Estimated by a model fitted to DFT

crystal; symmetry; system; theory; remark; result
4H-SiC; -; first-neighbour pair formed by interstitial O and the K interstitial; estimated HSE06; shallow levels aren't counted; E_C − ε(+1/-1) 1.03 eV
HfO2; Pca21; Ta on the Hf sublattice in the first coordination shell of the S-on-O substitution; ML-estimated HSE06; shallow levels aren't counted; transition level below conduction band (-2/-3) 0.84 eV
ZnO; -; vanadium in an interstitial position next to the zinc self-interstitial; ML-predicted HSE06; shallow levels aren't counted; transition level (4+/3+) below E_c 1.34 eV
α-Al2O3; R-3c; nearest-neighbor pair of Mg replacing an Al atom and substitutional Mg on the Al sublattice; ML-estimated HSE06; shallow levels aren't counted; ε(0/-1) measured down from the conduction band edge 7.21 eV
wurtzite AlN; P63mc; As_N-Zr_Al pair; ML-HSE06; shallow levels aren't counted; charge transition level (+3/+2) below the conduction band minimum 5.28 eV
silicon; -; Na_i defect next to one P atom in place of a host Si atom; ML-HSE06; shallow levels aren't counted; E_C − ε(+2/0) 0.3 eV
anatase TiO2; -; nearest-neighbor pair of a Be interstitial and a V_O vacancy; estimated HSE06; shallow levels aren't counted; CBM-referenced depth of ε(+4/+2) 0.08 eV
α-quartz SiO2; -; K_i-O_i complex; estimated HSE06; shallow levels aren't counted; 0/-1 transition level relative to the CBM (downward) 4.53 eV
bulk hexagonal BN; -; nearest-neighbor pair of cadmium substituting for boron and a carbon atom occupying a nitrogen site; estimated HSE06; shallow levels aren't counted; energy of the -1/-2 transition below the conduction band bottom 1.45 eV